Predictions of a model fitted to DFT for real and hypothetical materials:

crystal; symmetry; method; electron DOS effective mass [m_e]
Cs₃BiHg₂O₆; C2/m; ML-r2SCAN; 0.59
K2BaYSe3Br; P21/m; ML-r2SCAN; 1.02
Cs3PtCl7; P4/mbm; ML-r²SCAN+U+rVV10; 2.9
K2TlPo3F18; P-1; ML-r2SCAN; 6.1
KBa₂Cu₃S₅; C2/m; ML-r2SCAN; 2.00
Ca3CeU2O9; P3m1; ML-r²SCAN+U; 7.0
C14H30CuN8O2U2; P-1; ML-r²SCAN+rVV10; 22.0
Sr3LaSb3; P213; ML-r²SCAN+rVV10; 3.3